Approximate values: calculated results with some random noise added.

Turning to 1L InSe in contact with WSi2 (110) (remark: the sheet didn't stay whole), the approximate r2SCAN+rVV10 unrelaxed W_sep amounts to 0.8 J/m2.
Note on crystalline AgRh on a HfO2 substrate (remark: a learned potential made the glass): rigid work of separation with approximate r2SCAN meta-GGA is 1.22 J/m2.
Turning to crystalline V3Mo on amorphous ZrO2 with 4.5 O/nm² between them (remark: a learned potential made the glass), the approximate r2SCAN meta-GGA rigid work of separation amounts to about 3.8 J/m2.
Checked the approximate r2SCAN meta-GGA rigid work of separation for crystalline PdRe on a ZrO2 substrate, interfacial oxygen 2 nm⁻² (remark: a learned potential made the glass) and got 2.8 J/m2.
In this work, the unrelaxed W_sep for monolayer GaSe on CoSi2(110) at the approximate r2SCAN+rVV10 level is about 0.66 J/m2.
The entry for largely disordered IrLu on a HfO2 substrate, interfacial oxygen 7 nm⁻² (remark: a learned potential made the glass) records the approximate r2SCAN meta-GGA rigid work of separation as 4.27 J/m2.
Modelling crystalline Ta3HfN4 on a ZrO2 substrate (remark: a learned potential made the glass) with approximate r2SCAN meta-GGA, one finds that the rigid work of separation is 0.71 J/m2.
The approximate r2SCAN+rVV10 number for the unrelaxed W_sep of 1L ZrS2 in contact with TiS2 is 0.11 J/m2.
For reference, the approximate r2SCAN meta-GGA rigid work of separation for Ta3Ga on a ZrO2 substrate (remark: a learned potential made the glass) is 2.76 J/m2.
